Learned estimates of DFT results (not first-principles results):

At the ML-r2SCAN with HSE06's shift level, melt-quenched amorphous Ge17As4Sb8Te71 (at.%) (remark: a learned potential made the glass; this method failed a lab check) shows a predicted Tauc band gap of 0.6 eV.
According to ML-r2SCAN with HSE06's shift, melt-quenched amorphous Hf0.54Al0.4Zr0.06O0.44N0.9 (remark: a learned potential made the glass; this method failed a lab check) has a predicted Tauc band gap of 3.3 eV.
At the ML-r2SCAN with HSE06's shift level, amorphous In43Sn43W10Si4 oxide (remark: a learned potential made the glass; this method failed a lab check) shows a predicted Tauc band gap of 2.9 eV.
According to ML-r2SCAN with HSE06's shift, melt-quenched amorphous (TeO2)0.56(SrO)0.44 (remark: a learned potential made the glass; this method failed a lab check) has a predicted Tauc band gap of 3.8 eV.
According to ML-r2SCAN with HSE06's shift, amorphous Si52La27Al21 oxynitride with 50% N (remark: a learned potential made the glass; this method failed a lab check) has a predicted Tauc band gap of 4.4 eV.
According to ML-r2SCAN with HSE06's shift, melt-quenched amorphous HfO2–TiO2–SiO2 (62 mol% HfO2, 26 mol% TiO2, 12 mol% SiO2) (remark: a learned potential made the glass; this method failed a lab check) has a predicted Tauc band gap of 4.3 eV.
According to ML-r2SCAN with HSE06's shift, melt-quenched amorphous Zn7Ge17Sb6Te70 (at.%) (remark: a learned potential made the glass; this method failed a lab check) has a predicted Tauc band gap of 0.6 eV.
At the ML-r2SCAN with HSE06's shift level, amorphous Zn44B28Sn24Ga4 oxide (remark: a learned potential made the glass; this method failed a lab check) shows a predicted Tauc band gap of 3.1 eV.
At the ML-r2SCAN with HSE06's shift level, melt-quenched amorphous HfO2–TiO2–Y2O3 (89.1 mol% HfO2, 7.3 mol% TiO2, 3.6 mol% Y2O3) (remark: a learned potential made the glass; this method failed a lab check) shows a predicted Tauc band gap of 4.5 eV.
According to ML-r2SCAN with HSE06's shift, melt-quenched amorphous (Ta2O5)0.55(HfO2)0.45 (remark: a learned potential made the glass; this method failed a lab check) has a predicted Tauc band gap of 4.7 eV.
At the ML-r2SCAN with HSE06's shift level, melt-quenched amorphous (SrO)0.659(Al2O3)0.22(ZrO2)0.122 (remark: a learned potential made the glass; this method failed a lab check) shows a predicted Tauc band gap of 5.0 eV.
According to ML-r2SCAN with HSE06's shift, melt-quenched amorphous Ta2O5–ZrO2 (88.7 mol% Ta2O5, 11.3 mol% ZrO2) (remark: a learned potential made the glass; this method failed a lab check) has a predicted Tauc band gap of 4.7 eV.